According to ML-HSE06, Th3Ni3Sb4 (I-43d) has a predicted band gap of 0.84 eV.

At the ML-HSE06 level, MnFeNi$_2$B$_2$ (P$\bar{4}$2m) shows a predicted band gap of 0.00 eV.